| Compound | Space group | Theory | Interband ε2 (1.25 eV) |
|---|---|---|---|
| IrSc3Ge4 | Pm, no. 6 | ML-r2SCAN | 22 |
| Mg6RuP2 | P-62m, no. 189 | ML-r2SCAN | 14 |
| La3Sc2Ga13Ni2Rh | P1, no. 1 | ML-r2SCAN | 34 |
| ScRhIrGa2 | I-4m2 | ML-r2SCAN | 20 |
| Y3LiGa2 | P-3m1, no. 164 | ML-r2SCAN | 26 |
| Ba3Pd4In4 | I-43m, no. 217 | ML-r2SCAN | 23 |
| NaCu4Sb2 | R-3m | ML-r2SCAN | 4.5 |
| C3Ag2Al4 | C2/m, no. 12 | ML-r2SCAN | 9 |